Rough figures, taken from calculations and perturbed at random

crystal	space group	case	functional	remark	result
monoclinic ZrO2	P21/c	nearest-neighbor pair of interstitial H and a La_Zr substitution	approximate HSE06	the host may rearrange around La_Zr–H_i(+2)	+2/+1 charge-state transition energy above the VBM 0.13 eV
monoclinic HfO2	P21/c	1NN complex of Nb at a site normally held by Hf with a single N atom replacing O	approximate HSE06	N_O–Nb_Hf(+6) may not be converged	ε(+6/+5) above the valence band maximum 0.48 eV
wurtzite GaN	-	F atom occupying a N site next to F substituting for N	approximate HSE06	-	+4/+2 level, VBM-referenced 1.53 eV
alpha-Al2O3	-	Ca on Al's site next to Ca on Al's site	approximate HSE06	the host may rearrange around Ca_Al–Ca_Al(+1)	transition level above valence band (+1/0) 0.5 eV
2H-AlN	-	one Zr atom in place of a host Al atom adjacent to one Zr atom in place of a host Al atom	approximate HSE06	-	ε(0/-1) − E_V 4.86 eV
3C-SiC	-	O substituting for C and a vacant C site side by side	approximate HSE06	-	+3/+2 charge-state transition energy above the VBM 0.78 eV
fluorite CeO2	-	O vacancy	approximate HSE06	a lower state of v_O(+1) may be missing	ε(+2/+1) above the valence band maximum 2.39 eV
rock-salt MgO	-	N replacing an O atom next to a Ti atom occupying a Mg site	approximate HSE06	-	thermodynamic charge transition level (0/-1) from the valence band 6.23 eV
monoclinic Ga2O3	-	nearest-neighbor pair of a Zn_Ga substitution and Fe on the Ga site	approximate HSE06	-	+1/0 thermodynamic level (from VBM) 0.87 eV
rutile TiO2	-	first-neighbour pair formed by a single O vacancy and Al at a site normally held by Ti	approximate HSE06	sensitive to the host's soft mode	position of the +2/+1 level above the VBM 0.75 eV
ZrSiO4	I41/amd	substitutional La on the Zr sublattice next to N in place of one O atom	approximate HSE06	La_Zr–N_O(+4) may not be converged; La_Zr–N_O(+3) may not be converged; the host may rearrange around La_Zr–N_O(+3); the host may rearrange around La_Zr–N_O(+4)	transition level above valence band (+4/+3) 0.7 eV
diamond cubic Si	-	interstitial O atom immediately neighbouring C at an interstitial site	approximate HSE06	-	(+1/0) level measured from the valence band maximum 0.5 eV
HfSiO4	I41/amd	Si occupying one Hf site adjacent to the N_O substitutional defect	approximate HSE06	-	ε(0/-1) − E_V 2.43 eV
α-quartz SiO2	-	Al on Si's site next to interstitial Li	approximate HSE06	some electrons of Al_Si–Li_i(-2) may be the host's own	ε(0/-2) referenced to the valence band edge 7.22 eV
Si2N2O	Cmc21	vacancy of O next to interstitial H	approximate HSE06	-	(-1/-2) level measured from the valence band maximum 6.34 eV
β-Si3N4	-	nearest-neighbor pair of a Hf_Si substitution and aluminum replacing a silicon atom	approximate HSE06	-	transition level above valence band (0/-1) 0.45 eV
tetragonal SrTiO3	-	magnesium atom occupying a titanium site paired with sodium replacing a strontium atom	approximate HSE06	sensitive to the host's soft mode; the perfect host can distort, which the reference lacks; the host may rearrange around Mg_Ti–Na_Sr(-1)	energy of the -1/-3 transition above the valence band top 0.74 eV
zinc-blende GaAs	F-43m	one Cu atom in place of a host Ga atom and Te occupying one As site side by side	approximate HSE06	-	0/-1 ionization level above the VBM 0.07 eV
BN	F-43m	Mg atom occupying a B site beside Mg on the B site	approximate HSE06	-	transition level above valence band (0/-1) 0.5 eV
crystalline InGaZnO4, with Ga and Zn ordered in rows	-	Sn_Ga-W_In complex	approximate HSE06	Sn_Ga–W_In(+3) can rearrange into a lower defect; Sn_Ga–W_In(+2) can rearrange into a lower defect	transition level above valence band (+3/+2) 2.49 eV